Learned estimates of DFT results for known or invented materials

ML-r2SCAN+rVV10 predicts that N4O7Se (110) (P-1, No. 2) has a specific surface energy of 0.17 J m⁻². ML-DFT (r2SCAN) predicts that Tl2Sn2O5 (100) (Fm-3, No. 202) has a specific surface energy of 0.34 J m⁻². ML-DFT (r2SCAN) predicts that K2BeS2 (130) (Ibam, No. 72) has a specific surface energy of 0.29 J m⁻². ML-DFT (r2SCAN) predicts that the (0001) surface of Au2Sb3 (P63/mmc) has a specific surface energy of 0.39 J m⁻². ML-DFT (r2SCAN) predicts that TiPtB (100) (Pnma, No. 62) has a specific surface energy of 2.37 J m⁻². ML-DFT (r2SCAN) predicts that Ga2O3 (0001) (P3m1, No. 156) has a specific surface energy of 0.76 J m⁻². ML-DFT (r2SCAN) predicts that Cu2FeSnSe4 (102) (I-42m, No. 121) has a specific surface energy of 0.41 J m⁻². ML-r2SCAN+rVV10 predicts that the (02-21) surface of In3ClF2 (R3) has a specific surface energy of 0.25 J m⁻². ML-DFT (r2SCAN) gives La31Sc (100) (Pm-3m, No. 221) a specific surface energy of 0.71 J m⁻². ML-DFT (r2SCAN) gives CuN2 (102) (P21/c, No. 14) a specific surface energy of 0.33 J m⁻². ML-DFT (r2SCAN) predicts that VMoP (01-11) (P3m1, No. 156) has a specific surface energy of 1.96 J m⁻². ML-DFT (r2SCAN) gives Ca4Y2Cr3Ti9 (20-1) (C2/m, No. 12) a specific surface energy of 0.83 J m⁻². ML-r2SCAN+rVV10 gives KAgS2 (111) (Pmmm, No. 47) a specific surface energy of 0.35 J m⁻². ML-DFT (r2SCAN) gives Ni5Al4Sb2 (0001) (P-3m1, No. 164) a specific surface energy of 0.08 J m⁻². ML-DFT (r2SCAN) predicts that Al2Ga4Sb3P3 (110) (Cmc21, No. 36) has a specific surface energy of 0.68 J m⁻². ML-r2SCAN+rVV10 gives NbAsO3 (1-10) (P-1, No. 2) a specific surface energy of 0.49 J m⁻². ML-DFT (r2SCAN) gives the (301) surface of CaIr4Ge2 (P42/mnm) a specific surface energy of 1.68 J m⁻². ML-DFT (r2SCAN) gives NbCoB4 (10-10) (P6/mmm, No. 191) a specific surface energy of 2.58 J m⁻². ML-r2SCAN+rVV10 gives Mg3Pd4Sn (01-18) (R-3m, No. 166) a specific surface energy of 1.31 J m⁻². ML-DFT (r2SCAN) predicts that Li2MnAlP2 (101) (Pna21, No. 33) has a specific surface energy of 0.74 J m⁻². ML-DFT (r2SCAN) gives SrZn3O4 (201) (C2/m, No. 12) a specific surface energy of 0.87 J m⁻². ML-DFT (r2SCAN) predicts that BiFeO3 (011) (Ibca, No. 73) has a specific surface energy of 0.69 J m⁻². ML-DFT (r2SCAN) predicts that Ni11Fe2O14 (121) (P-1, No. 2) has a specific surface energy of 1.08 J m⁻². ML-DFT (r2SCAN) predicts that MgAlSbS (120) (Pna21, No. 33) has a specific surface energy of 0.55 J m⁻².